Surrogate-model predictions

At the estimated HSE06 hybrid DFT level, vacancy-mediated Fe diffusion on the Zn sublattice in zincblende ZnSe (q=-3) shows a migration barrier of 1.31 eV.
According to ML-estimated HSE06 hybrid DFT, Re_i diffusion in wurtzite GaN (q=+2) has a migration barrier of 1.43 eV.